Source of all values: a machine-learned model estimating the named method's output, not calculations or measurements. Some random noise has been added.

The interface segregation energy that estimated DFT-r2SCAN assigns to an interstitial Sc atom where Zr0.9Al0.1O1.95 meets Si(001) (remark: an idealized interface; a learned potential made the glass) is -3.1 eV.
System: Be on the Ge sublattice at the boundary between Ge(001) and a film of RhSi (FeSi type) (remark: an idealized interface); functional: estimated DFT-r2SCAN; minimum segregation energy (interface minus semiconductor interior, at the most favourable site): -0.7 eV.
For Ru(0001) on V-ended VB2(0001) with S at 3/4 monolayer coverage trapped beneath the film (remark: not checked against measurements), the work of separation (relaxed, with the impurity staying on whichever surface gives the lower energy) expected from estimated DFT-r2SCAN is 1.1 J/m².
Note on interstitial N next to interstitial Ni in zinc-blende SiGe (F-43m, an ordered alloy): complex binding energy (neutral pair from neutral constituents, positive if bound) with estimated DFT-HSE06 is 1.6 eV.
Next is the H–O complex (H(i)–O(i)) in C-type scandium oxide, where estimated DFT-HSE06 puts the binding energy (neutral defects, isolated defects minus complex) at 3.6 eV.
Going by estimated r2SCAN+rVV10, the interfacial work of separation (both surfaces relaxed, impurity retained by the one that binds it more strongly) for Rh(111) bonded to LaScO3(001) with 8.6e14 Al atoms per square centimetre in between (remark: this method failed a lab check: a work of adhesion's change between two substrates) should be 2.0 J/m².
As for an interface holding 1.2e15 N atoms per square centimetre between W(110) and MoN(10-11) (remark: this method has passed no lab check, and failed one on pairs that react), the interfacial work of separation (both surfaces relaxed, impurity retained by the one that binds it more strongly) with estimated r2SCAN+rVV10 comes out at about 3.1 J/m².
Within the estimated r2SCAN+rVV10 approximation, the work of separation (relaxed separated slabs minus the joined interface, per unit area, with the impurity on its preferred side) for Nb(110) in contact with MgO(001) across an interface containing B impurities at 8.5e14 cm⁻² (remark: this method failed a lab check: a work of adhesion's change between two substrates) takes the value 1.0 J/m².
Going by estimated DFT-HSE06, the Eb for neutral defects (isolated defects minus complex) for interstitial Mo next to interstitial Ta in 4H-SiC (P63mc) should be 2.9 eV.
Within estimated DFT-HSE06, the association energy for neutral pair from neutral constituents (> 0 is attractive) for an interstitial Cl atom complexed with an interstitial Pd atom in Si-I comes to about 0.5 eV.
With the estimated DFT-HSE06 functional, the binding energy (positive if they attract) (between neutral defects) for Zn on Ge's site next to interstitial O in zinc-blende SiGe (F-43m, an ordered alloy) works out to 0.8 eV.
We consider the Ir(111)-on-ReB2(10-10) interface carrying 3/4 ML of Cl (remark: this method has passed no lab check, and failed one on pairs that react), for which the estimated r2SCAN+rVV10 relaxed separation energy per unit area is 0.9 J/m².
Result for a vacancy whose nearest neighbours include three Se and one B in diamond cubic Si (Fd-3m), estimated DFT-HSE06 level, total binding energy (fully separated minus clustered, neutral charge states throughout): 9.3 eV.
The short answer is that the estimated DFT-HSE06 neutral-interstitial binding energy for Si (silicon) containing the vanadium interstitial attached to a cluster of three P substituted next to a vacancy is about 2.7 eV.
